Output of a DFT surrogate for materials that may not exist (not first-principles results):

Q: What does ML-r²SCAN+rVV10 give for strontium cadmium tin arsenide (Sr12CdSn4As14) (No. 186) (calculated at 300 K)?
A: The isotopically pure lattice thermal conductivity is 1.11 W/(m K).

Q: What does ML-HSE06 + SOC give for the junction between CdSe and GaSb, pseudomorphic on In0.3125Al0.6875Sb(001) (remark: this method failed a lab check)?
A: The electron barrier from the first layer into the second is 0.46 eV.

Task: estimate the ML-r²SCAN with HSE06 band edges result for Nb on the Ti site (Nb_Ti) in strontium titanium nitride (SrTiN2) (No. 141) (remark: further charges may be stable).
Answer: transition level above valence band (+1/0) 1.50 eV

Task: estimate the ML model of a learned potential result for a-Si23.3Al8.9Ti4.8O50.5N12.6.
Answer: density 2.64 g/cm³

Task: estimate the ML-r²SCAN with HSE06 band edges result for Bi on the S site (Bi_S) in iron(II) disulfide (No. 58) (remark: further charges may be stable).
Answer: transition level above valence band (+1/0) 0.66 eV

Q: What does ML-r2SCAN give for Rh2Si deposited on β-Ga2O3(100)?
A: The interface energy is 1.64 J/m².

Q: What does ML-r2SCAN give for SrZnGe (P63/mmc) (remark: without LO-TO splitting)?
A: The top optical phonon is 208 cm-1.

Task: estimate the ML-r²SCAN with HSE06 band edges result for YCu5 on Ge(001) (remark: this method failed a lab check).
Answer: electron barrier 0.31 eV

Q: What does ML-HSE06 give for palladium aluminum antimonide (Pd6AlSb2) (No. 189)?
A: The estimated band gap is 0.00 eV.

Task: estimate the ML-r2SCAN result for the (01-11) facet of scandium iridium oxide (Sc2IrO6) (No. 150).
Answer: ionization energy 6.22 eV

Q: What does ML-r²SCAN+rVV10 with HSE06 band edges give for Ho on the Ba site (Ho_Ba) in BaGeTe2 (No. 160) (remark: further charges may be stable; 4f levels left out)?
A: The transition level above valence band (+1/0) is 1.33 eV.

Task: estimate the ML-HSE06 result for the (100) surface of YPS (Pnma) (from the bulk band edges).
Answer: ionization energy 4.46 eV